Estimated by a model fitted to DFT

ML-predicted r²SCAN+rVV10 run on trigonal BaMg2Bi2 (0001) on a rhombohedral Bi2Se3 (0001) substrate finished: work of separation = 0.4 J/m²
ML-predicted r²SCAN+rVV10 run on cubic PdCu3 (100) on a hexagonal Zr5Si3 (10-10) substrate finished: work of separation = 3.93 J/m²
ML-predicted r²SCAN+rVV10 run on trigonal PtSe2 (0001) on a cubic Cs2PbCl6 (111) substrate (remark: this method failed a lab check: work of separation) finished: work of separation = 0.3 J/m²
ML-predicted r²SCAN+rVV10 run on hexagonal Be (0001) on a cubic YbHg (100) substrate finished: work of separation = 2.58 J/m²
ML-predicted r²SCAN+rVV10 run on Ir (111) on Si-terminated Mo3Si (110) (A15 structure) (remark: this method has passed no lab check, and failed one on pairs that react) finished: work of separation = 4.87 J/m²
ML-predicted r²SCAN+rVV10 run on half-Heusler ZrCoBi (100) on a tetragonal BaTiO3 (100) substrate finished: work of separation = 1.92 J/m²
ML-predicted r²SCAN+rVV10 run on Heusler Co2FeSi (100) on a cubic YPt3 (110) substrate finished: work of separation = 4.74 J/m²
ML-predicted r²SCAN+rVV10 run on Al3Sc (111) on TaB (101) (CrB structure) (remark: this method has passed no lab check, and failed one on pairs that react) finished: work of separation = 3.4 J/m²